Estimates only: a machine-learned model predicted what each named method would give, and no value below is a calculation or measurement. Some random noise has been added.

[ML-HSE06] The pair binding energy (neutral charge states, negative if unbound) for the 1NN complex of Mg on the Si sublattice with a substitutional Ge atom in Si is 0.09 eV.
The ML-HSE06 neutral-pair binding energy for the nearest-neighbour configuration of the Pd_i defect and the Mo_Zn substitutional defect in zinc-blende ZnTe is 0.78 eV.
According to ML-HSE06, the binding energy (cost of moving the two defects far apart, all species neutral) for Hf at an interstitial site as a nearest neighbour of substitutional Na on the Hf site in Hf0.5Zr0.5O2 in hafnia's polar orthorhombic form, with Hf and Zr in alternate (001) planes equals about 9.6 eV.
ML-HSE06 puts the pair binding energy (energy of the isolated neutral defects minus that of the neutral pair) for a defect pair in β-Si3N4 with the Be-on-Si substitution next to a vacancy left by a missing N atom at 5.1 eV.
Next is O at a site normally held by P immediately neighbouring substitutional F on the P site in InP, where ML-HSE06 puts the defect binding energy (pair and separate parts all uncharged, positive means bound) at about 0.94 eV.
